Calculated results with some random noise added

anatase TiO2 in I41/amd, Y on the Ti sublattice as a nearest neighbour of a vacancy left by a missing O atom by approximate HSE06 (remark: Y_Ti–v_O(+1) is lower with its parts further apart) -> binding energy with pair and constituents neutral 2.95 eV
HfO2 in Pca21, Al_Hf-Si_Hf pair by approximate HSE06 (remark: the host may rearrange around Al_Hf–Si_Hf(+2); the host may rearrange around Al_Hf(+1)) -> energy released by the reaction Al_Hf(+1) + Si_Hf(+1) → Al_Hf–Si_Hf(+2) 0.82 eV
CuAu-I ordered InGaAs2, nearest-neighbor pair of a V_Ga vacancy and Te in place of one As atom, an ordered alloy by approximate HSE06 (remark: v_Ga can rearrange into a lower defect) -> binding energy associated with Te_As(+1) + v_Ga(-2) → Te_As–v_Ga(-1) 0.97 eV
bulk 2H-WSe2, nearest-neighbour configuration of the H_i defect and an extra H atom between lattice sites by approximate HSE06 -> binding energy (positive if they attract) (H_i(0) + H_i(0) → H_i–H_i(0)) 2 eV
wurtzite AlN in P63mc, 1NN complex of the H_i defect with C substituting for N by approximate HSE06 (remark: C_N–H_i(+4) may not be converged; C_N(+5) may not be converged) -> equilibrium binding energy at the valence band's top -0.32 eV
bulk hexagonal BN, Al_B-V_B complex by approximate HSE06 (remark: Al_B–v_B(0) has rearranged away from the named sites; v_B can rearrange into a lower defect) -> binding energy with the Fermi level at the valence band's top 2.83 eV
rock-salt MgO, first-neighbour pair formed by B at a site normally held by Mg and the Ti_Mg substitutional defect by approximate HSE06 (remark: B_Mg–Ti_Mg can rearrange into a lower defect) -> energy lowering upon pairing, B_Mg(-1) + Ti_Mg(0) → B_Mg–Ti_Mg(-1) 0.4 eV
c-Si, 1NN complex of the C_Si substitutional defect with substitutional N on the Si site by approximate HSE06 -> energy released by the reaction C_Si(0) + N_Si(0) → C_Si–N_Si(0) 0.4 eV
beta-Si3N4, 1NN complex of the B_Si substitutional defect with P substituting for Si by approximate HSE06 -> defect-pair binding energy for B_Si(0) + P_Si(+1) → B_Si–P_Si(+1) 0.47 eV
rutile GeO2 in P42/mnm, vacancy of Ge next to interstitial H by approximate HSE06 (remark: v_Ge–H_i can rearrange into a lower defect; v_Ge(-4) may not be converged; v_Ge can rearrange into a lower defect) -> association energy for v_Ge(-4) + H_i(+1) → v_Ge–H_i(-3) 3.23 eV
germanium, complex of As on the Ge sublattice and Ga on the Ge sublattice at nearest-neighbour separation by approximate HSE06 -> binding energy with the Fermi level at the conduction band's bottom 0.6 eV
zinc-blende SiGe, V_Si defect in the first coordination shell of Sn at a site normally held by Ge, an ordered alloy by approximate HSE06 (remark: Sn_Ge(0) can rearrange into a lower defect) -> reaction energy gain for Sn_Ge(0) + v_Si(-1) → Sn_Ge–v_Si(-1) 1.08 eV
HfZrO4 in Pc, N on O's site next to Ti on Hf's site, an ordered alloy by approximate HSE06 -> binding energy of the -3 complex -0.18 eV
2H-MoS2, C substituting for S paired with a vacancy left by a missing Mo atom at nearest-neighbour distance by approximate HSE06 (remark: C_S–v_Mo can rearrange into a lower defect) -> binding energy of the complex formed via C_S(0) + v_Mo(-1) → C_S–v_Mo(-1) 2.01 eV
4H-SiC in P63mc, B_Si-F_C complex by approximate HSE06 -> complex binding energy with E_F at the conduction band's bottom 0.86 eV
tetragonal SrTiO3, Na at a site normally held by Sr directly beside an empty Sr lattice site by approximate HSE06 (remark: sensitive to the host's soft mode; the perfect host can distort, which the reference lacks; the host may rearrange around Na_Sr–v_Sr(0); the host may rearrange around v_Sr(0)) -> binding energy of the 0 complex 0.58 eV
beta-Ga2O3, Ge at a site normally held by Ga in the first coordination shell of the V_Ga defect by approximate HSE06 (remark: v_Ga can rearrange into a lower defect) -> charge-neutral pair binding energy 3.13 eV
bulk 2H-WS2, complex of Ta substituting for W and a single C atom replacing S at nearest-neighbour separation by approximate HSE06 -> binding energy (positive if they attract) (C_S(-1) + Ta_W(-1) → C_S–Ta_W(-2)) -0.8 eV
zinc-blende GaAs, Be on Ga's site next to Ga on As's site by approximate HSE06 -> energy lowering upon pairing, Be_Ga(-1) + Ga_As(+1) + h⁺ → Be_Ga–Ga_As(+1) 0.54 eV
α-Al2O3, F_O-V_O pair by approximate HSE06 -> binding energy at E_F = the valence band's top -0.49 eV
bixbyite Y2O3, complex of F at an O site and F on the O site by approximate HSE06 -> binding energy of the complex formed via F_O(-1) + F_O(-1) → F_O–F_O(-2) -0.4 eV
rhombohedral LaAlO3, missing O atom beside the Al vacancy by approximate HSE06 (remark: the host may rearrange around v_Al–v_O(+1); the host may rearrange around v_Al(-1)) -> binding energy (positive if they attract) (v_Al(-1) + v_O(+2) → v_Al–v_O(+1)) 2.14 eV
zinc-blende CdTe, H at an interstitial site directly beside a vacancy left by a missing Te atom by approximate HSE06 -> binding energy with pair and constituents neutral 1.62 eV
wurtzite GaN, Mn_Ga substitutional defect immediately neighbouring substitutional Sc on the Ga site by approximate HSE06 -> binding energy of the complex formed via Mn_Ga(0) + Sc_Ga(0) → Mn_Ga–Sc_Ga(0) -0.23 eV